compound & space group & case & theory & remark & result \\
\hline
hexagonal Ru(0001) on a rock-salt MgO(100) substrate, fit 2 & - & - & ML-r2SCAN+rVV10 & this method failed a lab check & work of separation per unit area 0.9 J/m^2 \\
In0.75Ga0.25As/In0.4375Al0.375Ga0.1875As on InP(001) & - & - & ML-HSE06 + spin-orbit coupling & this method failed a lab check & VBM of In$_{0.75}$Ga$_{0.25}$As relative to In$_{0.4375}$Al$_{0.375}$Ga$_{0.1875}$As 0.3 eV \\
Ga$_{2}$O$_{6}$Sr$_{3}$ & I4/mmm, no. 139 & Si incorporated on the Ga sublattice & ML-HSE & further charges may be stable & transition level ε(+/0) measured from the VBM 2.8 eV \\
tetragonal FePt(100) on a cubic InP(110) substrate & - & - & ML-r2SCAN+rVV10 & this method failed a lab check & work of separation per unit area 2.6 J/m^2 \\
As$_{3}$Be$_{2}$PSi$_{2}$ & C2, no. 5 & Ni incorporated on the Be sublattice & ML-r2SCAN with HSE06 band edges & further charges may be stable & transition level ε(0/−) measured from the VBM 1.0 eV \\
Ba$_{2}$La$_{4}$MoS$_{11}$ & P-4m2, no. 115 & - & ML-r2SCAN+rVV10 & without LO-TO splitting & maximum zone-center phonon frequency (no LO-TO splitting) 400 1/cm \\
Cu$_{2}$GaZr & P6$_{3}$/mmc, no. 194 & - & ML-r²SCAN & - & free-carrier plasma frequency 3.8 eV \\
amorphous HfO$_{2}$ covered by Mo$_{3}$Ni, interfacial oxygen 2 nm⁻² & - & - & ML-r²SCAN & a learned potential made the glass & unrelaxed work of adhesion 2.9 J/m^2 \\
TiS$_{2}$ contact to 1L α-In$_{2}$Se$_{3}$ (tetrahedral In down) & - & - & ML-r2SCAN+rVV10 & - & rigid work of separation 0.2 J/m^2 \\
fcc Pt(111)/cubic PbS(111) interface & - & - & ML-r2SCAN+rVV10 with HSE06 band edges & this method failed a lab check & electron barrier height 0.4 eV \\
MnNTi$_{3}$ & Cmcm, no. 63 & (130) surface plane & ML-RPBE & - & ΔE_OH* (RPBE) -2.1 eV \\
Ir3Zr on amorphous HfSiO4 & - & - & ML-r²SCAN & a learned potential made the glass & unrelaxed work of adhesion 1.8 J/m^2 \\
Mo$_{3}$O$_{12}$Rh$_{2}$ & C2/c, no. 15 & - & ML-r2SCAN+U & - & hole mass 4 m₀ \\
amorphous (SiO$_{2}$)$_{0.734}$(Al$_{2}$O$_{3}$)$_{0.184}$(Ta$_{2}$O$_{5}$)$_{0.082}$ & - & - & ML-r²SCAN & a learned potential made the glass & predicted E$_{g}$ including tail states 3.9 eV \\
In$_{6}$Mo$_{3}$O$_{29}$Rb$_{2}$SbV$_{6}$ & P-1, no. 2 & - & ML-r2SCAN+U & - & shear modulus 40 GPa \\
rhombohedral HgIn(10-14)/orthorhombic AlGaN$_{2}$(010) [wurtzite (10-10)] interface & - & - & ML-r2SCAN+rVV10 with HSE06 band edges & this method failed a lab check & electron barrier height 2.0 eV \\